## intermetallic HfFeCu2 [Fm-3m]
ML-r²SCAN results
predicted E_gap: 0.0 eV

## YInO3/K0.5Ag0.5Ta0.25Nb0.75O3 heterojunction (substrate: CaSnO3(001))
an ML model of a dielectric-dependent hybrid+SOC results
remark: this method failed a lab check
valence band step from K0.5Ag0.5Ta0.25Nb0.75O3 to YInO3: -0.2 eV

## Tl(AsH3)2Br [Pmm2]
ML-r2SCAN+rVV10 results
hole mass: 0.7 mₑ

## tantalum niobium palladium selenide (Ta6NbPdSe) [P4/nmm], (001)-oriented surface
ML-r2SCAN+rVV10 results
surface energy σ: 0.3 J/m2